Estimates for ideal, clean interfaces

ThN(100)/Ti₃O(0001) junction
functional: estimated r2SCAN+rVV10
work per unit area to separate the interface into two free surfaces: 2.74 J/m2

Fm-3m NbN(100) on P63/mmc Sr(0001)
functional: estimated r2SCAN+rVV10
work per unit area to separate the interface into two free surfaces: 1.21 J/m2

I4/mmm MoSi2(110) on F-43m CdSe(111)A
functional: estimated r2SCAN+rVV10
remark: this method failed a lab check: work of separation
work per unit area to separate the interface into two free surfaces: 1.18 J/m2

BaBr₂(001)/ThS₂(001) junction
functional: estimated r2SCAN+rVV10
work per unit area to separate the interface into two free surfaces: 0.58 J/m2

Cu₃Sn(100)/AgScO₂(0001) junction
functional: estimated r2SCAN+rVV10
remark: this method failed a lab check: work of separation
work per unit area to separate the interface into two free surfaces: 1.9 J/m2

Pnma SrNbO3(100) on R-3m TlBiTe2(10-14)
functional: estimated r2SCAN+rVV10
remark: this method failed a lab check: work of separation
work per unit area to separate the interface into two free surfaces: 1.42 J/m2

I-42d CuInSe2(101) on Fm-3m LiI(110)
functional: estimated r2SCAN+rVV10
work per unit area to separate the interface into two free surfaces: 0.34 J/m2

Im-3m Mo(110) on Fd-3m Fe3O4(100)
functional: estimated r2SCAN+rVV10
work per unit area to separate the interface into two free surfaces: 3.27 J/m2

Ta₂C(0001)/ZnCN₂(110) junction
functional: estimated r2SCAN+rVV10
remark: this method failed a lab check: work of separation
work per unit area to separate the interface into two free surfaces: 1.85 J/m2

MgSiAs₂(001)/BaZnF₄(010) junction
functional: estimated r2SCAN+rVV10
work per unit area to separate the interface into two free surfaces: 0.69 J/m2

Rh₂P(110)/Cu₂ZnSnSe₄(100) junction
functional: estimated r2SCAN+rVV10
remark: this method failed a lab check: work of separation
work per unit area to separate the interface into two free surfaces: 1.66 J/m2

body-centered cubic W(111)/Ac(111) junction
functional: estimated r2SCAN+rVV10
work per unit area to separate the interface into two free surfaces: 3.17 J/m2

La(111)/FeB-structured TiSi(210)
functional: estimated r2SCAN+rVV10
remark: this method has passed no lab check, and failed one on pairs that react
reversible work per unit area to separate the interface into two free surfaces: 2.33 J/m2

SmRh(110)/TiSe(101̄0) junction
functional: estimated r2SCAN+rVV10
work per unit area to separate the interface into two free surfaces: 1.87 J/m2

MnSb(101̄0)/SrTiN₂(001) junction
functional: estimated r2SCAN+rVV10
remark: this method failed a lab check: work of separation
work per unit area to separate the interface into two free surfaces: 0.6 J/m2

HfMo₂(111)/MgSe(100) junction
functional: estimated r2SCAN+rVV10
remark: this method failed a lab check: work of separation
work per unit area to separate the interface into two free surfaces: 1.82 J/m2